Ca1 O5 Pb4 (space group P-1, triclinic) / ML-PBE0 (remark: without LO-TO splitting) / highest optical phonon frequency at Γ: 538 1/cm
B$_{13}$C$_{2}$ (01-12) on top of HfO$_{2}$ (010) (Pbca), lattice match 2 / ML-r2SCAN+rVV10 with HSE06 band edges (remark: this method failed a lab check) / n-type barrier height: 1.7 eV
(11-1)-oriented Ca1 O2 Pt1 surface (space group C2/m, monoclinic), from the bulk band edges / ML-HSE06 / ionisation energy: 4.5 eV
Bi1 Cl6 Na2 Tl1 (space group R3, rhombohedral) / ML-r2SCAN+rVV10 / valence-band hole effective mass: 1.8 m₀
Al1 As1 Cd2 S2 (space group Pmn2$_{1}$, orthorhombic) / ML-r²SCAN / clamped-ion dielectric permittivity ε(∞): 6.4
VN (100) on top of Li$_{2}$S (110) / ML-r2SCAN+rVV10 with HSE06 band edges (remark: this method failed a lab check) / n-type barrier height: 1.8 eV
Ni1 O24 Pb3 Pd4 Sn8 (space group P6$_{3}$, hexagonal) / ML-r2SCAN+U / elastic shear modulus: 54 GPa
Hg$_{0.625}$Mg$_{0.375}$S–In$_{0.4375}$Ga$_{0.5625}$As$_{0.75}$P$_{0.25}$ heterointerface, strained to GaAs (001) / ML-HSE06 with spin–orbit coupling (remark: this method failed a lab check) / valence band step from In$_{0.4375}$Ga$_{0.5625}$As$_{0.75}$P$_{0.25}$ to Hg$_{0.625}$Mg$_{0.375}$S: -1.1 eV
(101)-oriented B9 Sc3 Si4 Sn1 Ta3 surface (space group I4/mmm, tetragonal) / ML-PBEsol / surface energy γ: 2.1 J/m²
interface between amorphous BaSiO$_{3}$ and Ga$_{2}$AsP / ML-r2SCAN with hybrid band edges (remark: a learned potential made the glass; this method failed a lab check) / CBO (BaSiO$_{3}$ relative to Ga$_{2}$AsP): 2.0 eV
amorphous Si$_{0.72}$Sc$_{0.19}$Mg$_{0.09}$O$_{1.815}$ / ML-r²SCAN (remark: a learned potential made the glass) / formation energy per atom (ΔE$_{f}$): -3.0 eV per atom
CoAl(110) on BiOCl(001) (matlockite structure) / ML-r2SCAN+rVV10 (remark: this method failed a lab check) / work of interfacial separation per unit area: 0.4 J/m²
Al(Pt) alloy at 550 K / ML-r²SCAN / segregation free energy at grain boundaries (ΔF$_{seg}$): -0.6 eV
S2 Y1 (space group Pnma, orthorhombic) / ML-HSE06 / clamped-ion dielectric permittivity ε(∞): 7.4
(001)-oriented Cs1 F1 Mg1 O4 Se1 surface (space group Pnma, orthorhombic), from the bulk band edges / ML-r²SCAN / ionisation energy: 6.9 eV
Ni(S) alloy at 400 K / ML-r²SCAN / segregation free energy at grain boundaries (ΔF$_{seg}$): -1.3 eV
AlF$_{3}$ (0001) grown on cubic LaAlO$_{3}$ (100) / ML-r2SCAN+rVV10 with HSE06 band edges / valence band step from LaAlO$_{3}$ to AlF$_{3}$: -4.4 eV
Y2Ta2GeSi (space group P63/mmc) / ML-HSE06 / predicted VBM–CBM gap: 0.0 eV
Al8 Dy3 Tb1 (space group R3m, rhombohedral) / ML-r²SCAN / resistivity ρ at 300 K: 36 μΩ cm
crystalline Hf3MoN4 on amorphous Al2O3 / ML-r²SCAN (remark: a learned potential made the glass; this method failed a lab check) / Φ$_{m}$,eff: 5.0 eV
FeAl$_{6}$ (001) covered by LaPt$_{2}$ (110) / ML-r2SCAN+rVV10 (remark: this method failed a lab check) / interface separation energy: 3.4 J/m²
InGaSb$_{2}$ (001) [zincblende (100)] grown on AlSb (111)B / ML-r2SCAN+rVV10 with HSE06 band edges / valence band step from AlSb to InGaSb$_{2}$: 0.5 eV
CdZnTe2 (space group P3m1), Gd on Cd's site / ML-r2SCAN+rVV10 with HSE06 band edges (remark: further charges may be stable; 4f levels left out) / (0/+) defect level above the top of the valence band: 1.7 eV
Os (0001)/wolframite-structured MgWO$_{4}$ (010) interface / ML-r2SCAN+rVV10 (remark: this method failed a lab check) / work of interfacial separation per unit area: 0.9 J/m²